Predictions of a model fitted to DFT for known or invented materials (not calculations)

TaAs(001)/MoO$_3$(100) interface by ML-r2SCAN+rVV10 with HSE06 band edges (remark: this method failed a lab check) -> Schottky barrier to the conduction band 0.19 eV
CoPt(001)/GaP(110) interface by ML-r2SCAN+rVV10 with HSE06 band edges (remark: this method failed a lab check) -> Schottky barrier to the conduction band 1.24 eV
Pm-3n Mo3Si(100) on P4/nmm WO3(001) by ML-r2SCAN+rVV10 with HSE06 band edges (remark: this method failed a lab check) -> Schottky barrier to the conduction band -0.82 eV
V$_3$Sn(100)/Mg$_2$Sn(111) interface by ML-r2SCAN+rVV10 with HSE06 band edges (remark: this method failed a lab check) -> Schottky barrier to the conduction band 0.09 eV